compound & symmetry & method & √⟨v_F²⟩ [×10⁵ m/s] \\
\hline
Mg2Zn3Ru2 & C2/m & ML-r2SCAN & 4.03 \\
V2Ni5Ge2 & P-1 & ML-r2SCAN & 1.55 \\
Ti4VY3 & P4/mmm & ML-r2SCAN & 2.01 \\
MgCoNiAl & F-43m & ML-r2SCAN & 5.83 \\
Zr3CaNi2 & Fmm2 & ML-r2SCAN & 2.28 \\
Sc3PdGe5 & P-62m & ML-r2SCAN & 4.44 \\
ScNi2Zn3 & P6/mmm & ML-r2SCAN & 4.91 \\
Ac2AgIn & Fm-3m & ML-r²SCAN+rVV10 & 3.63 \\